Machine-learning estimates, not calculations

Q: What does ML-r2SCAN+rVV10 give for CsCl-type PrHg(110) deposited on hexagonal NbSi$_2$(0001)?
A: The work of separation is 2.38 J/m².